Predictions of a model fitted to DFT for known or invented materials (not calculations)

orthorhombic perovskite KCaF3, point defect Sn(Ca), growth conditions most conducive to defect formation
functional: ML-r2SCAN with HSE06 band edges
remark: further charges may be stable
formation energy for EF in the middle of the band gap: -0.1 eV

SrHg8Zn3Te12 (P1, No. 1)
functional: ML-r2SCAN meta-GGA
clamped-ion permittivity ε∞ computed with the r2SCAN functional: 11

ZnAl2GeN4 (Pmn2_1, No. 31), temperature: 300
functional: ML-r2SCAN meta-GGA
Tr(κL)/3 of the isotopically pure material at 300 K (BTE, r2SCAN functional): 82 W/mK

Hf5MoN6(201) slab (C2/m, No. 12)
functional: ML-r2SCAN meta-GGA
surface energy per unit area: 2.0 J/m²

NiSeO4(011) slab (Pnma, No. 62)
functional: ML-r2SCAN+U+rVV10
ionisation energy: 8.2 eV

Ga3Zn (Pmmn), (001) surface
functional: ML-BEEF-vdW, on RPBE's structures
S adsorption energy (BEEF-vdW): -0.6 eV

a-SiO2–TiO2–MgO–Al2O3 (44.9 mol% SiO2, 26.7 mol% TiO2, 21.4 mol% MgO, 7 mol% Al2O3)
functional: ML-r2SCAN meta-GGA
remark: a learned potential made the glass
estimated electronic gap counting tail states: 3.2 eV

V3W6Mo2 (C2/m, No. 12)
functional: ML-r2SCAN meta-GGA
plasma energy ħω_p: 6.0 eV

SrBi2(012) slab (P2_1/m, No. 11)
functional: ML-r2SCAN meta-GGA
E_vac − EF: 3.6 eV

a-Ca40B39H21 (at.%, 3.210 g/cm3)
functional: ML-r2SCAN+rVV10
remark: a learned potential made the glass
Young's modulus: 150 GPa

AlN(10-10) covered by Ta
functional: ML-r2SCAN meta-GGA
interfacial energy σ: 2.1 J/m²

Fddd BaAu2P4(111) on a Fm-3m PbTe(100) substrate, fit 2
functional: ML-r2SCAN+rVV10
remark: this method failed a lab check
ideal work of separation (W_sep): 0.7 J/m²

Hg0.4375Cd0.1875Mg0.375Te/CdTe interface on a (001) CdTe substrate
functional: ML-HSE06 with spin–orbit coupling
remark: this method failed a lab check
VBO (Hg0.4375Cd0.1875Mg0.375Te − CdTe): 0.0 eV

Cu2MnI4 (P-42m, No. 111)
functional: ML-HSE06 hybrid DFT
estimated VBM–CBM gap: 3.2 eV

TaTiZn7Ga5Ru6 (P6_3/mmc, No. 194)
functional: ML-r2SCAN meta-GGA
modulus of rigidity: 69 GPa

amorphous TiO2 on InGaSb2
functional: ML-r2SCAN with hybrid band edges
remark: a learned potential made the glass; this method failed a lab check
CBO (TiO2 − InGaSb2): 1.4 eV

P6_3/mmc Re(10-10) on a R-3m CaCN2(01-12) substrate
functional: ML-r2SCAN+rVV10
remark: this method failed a lab check
ideal work of separation (W_sep): 1.3 J/m²

Ba2GdCu2GaO7 (Ima2)
functional: ML-HSE06 hybrid DFT
high-frequency relative permittivity: 4.4

Zn3Ta deposited on a-HfSiO4
functional: ML-r2SCAN meta-GGA
remark: a learned potential made the glass
W_sep (unrelaxed): 0.6 J/m²

CrB on Ge(001)
functional: ML-r2SCAN meta-GGA
interfacial energy σ: 2.1 J/m²

Sc4Ru (R-3m)
functional: ML-r2SCAN meta-GGA
bulk modulus B0: 69 GPa

NiCd2 (I4/mcm, No. 140)
functional: ML-r2SCAN meta-GGA
electrical resistivity at 300 K: 9 μΩ·cm

AlSb(001) covered by PtTe
functional: ML-r2SCAN with HSE06 band edges
remark: this method failed a lab check
n-type barrier height: 1.1 eV

Sr4YTaO8 (Cmmm)
functional: ML-r2SCAN+U
bulk modulus B0: 116 GPa